Values estimated by a neural network for possibly hypothetical materials:

Crystal, Symmetry, Theory, Ionic dielectric constant ε_ion
cubic trisodium oxybromide, Pm-3m, ML-r2SCAN, 7.0